Predictions of a model fitted to DFT for known or invented materials (not first-principles results).

Calculations on the HfNi$_2$Au$_3$(20$\bar{1}$) surface in C2/m with ML-r2SCAN yield an E$_{vac}$ − E$_F$ of 4.80 eV.
With ML-HSE06+SOC, we obtain for the GaAs$_{1-x}$P$_x$ (x = 0.9375)/GaAs heterojunction, strained to GaAs (001) (remark: this method failed a lab check) a valence band offset E$_v$(first layer) − E$_v$(second layer) of -0.25 eV.
Calculations on MnNi$_6$Ir$_2$ in P$\bar{1}$ with ML-r2SCAN yield a predicted E$_g$ of 0.00 eV.
With an ML model of the study of adsorption in HSE06+D4 (starting from r2SCAN+rVV10's structures), we obtain for the (001) surface of MgPd3Ga2 in P212121 an E$_{ads}$(S) from HSE06+D4 of -1.18 eV.
Calculations on amorphous Sr$_{0.42}$Ta$_{0.4}$Si$_{0.18}$O$_{1.78}$ with an ML model of a learned potential yield a density (d) of 5.50 g/cm3.
Calculations on amorphous Sr$_{0.68}$Si$_{0.17}$Ti$_{0.15}$O$_{1.32}$ with an ML model of a learned potential yield a density (d) of 4.12 g/cm3.
Calculations on the InAs/Al$_x$Ga$_{1-x}$As (x = 0.5625) heterojunction, strained to GaAs (001) with ML-HSE06+SOC (remark: this method failed a lab check) yield a conduction band offset E$_c$(second layer) − E$_c$(first layer) of 0.99 eV.
Calculations on Zr$_8$AlGe$_2$ in C2/m with ML-r2SCAN yield a plasma energy ħω_p of 2.20 eV.